Surrogate-model predictions

- gallium(III) nitride, complex of interstitial vanadium and gallium-site lithium: ML-estimated hybrid DFT (HSE06) pairing energy (energy cost of separating the pair) for ($\mathrm{Li_{Ga}}$-$\mathrm{vanadium_{i}}$)[−] from $\mathrm{Li_{Ga}}$[2−] + $\mathrm{vanadium_{i}}$[+] 2.26 eV
- cubic diamond (C), Ga on the C site paired with a Cu interstitial: ML-estimated HSE06 complex binding energy with E_F at the valence band's top 1.03 eV
- zinc-blende CdTe (F-43m), nearest-neighbour pair of one As atom in place of a host Cd atom and the C interstitial: surrogate HSE06 (remark: shallow levels aren't counted) ε(+1/-1) − E_V 1.12 eV
- rutile SnO2, 1NN complex of the Ga-on-Sn substitution with Cr at an interstitial site: ML-estimated HSE06 binding energy (positive if they attract) (Ga_Sn(-1) + Cr_i(+2) → Ga_Sn–Cr_i(+1)) 1.51 eV
- monoclinic ZrO2 (P21/c), one I atom in place of a host O atom immediately neighbouring substitutional Al on the Zr site: surrogate HSE06 fixed-charge binding energy for Al_Zr(-1) + I_O(+1) → Al_Zr–I_O(0) 1.77 eV
- quartz-type GeO2, Zn at a site normally held by Ge and one Si atom in place of a host Ge atom on neighbouring sites: estimated HSE06 (remark: shallow levels aren't counted) transition level above valence band (-1/-2) 2.57 eV
- hexagonal La2O3 (P-3m1), B_La substitutional defect adjacent to one Na atom in an interstitial position: estimated HSE06 (remark: shallow levels aren't counted) transition level above valence band (+3/+2) 0.33 eV
- ceria (CeO2), nearest-neighbor pair of W at a Ce site and C substituting for Ce: estimated HSE06 (remark: shallow levels aren't counted) ε(+4/+3) above the valence band maximum 0.53 eV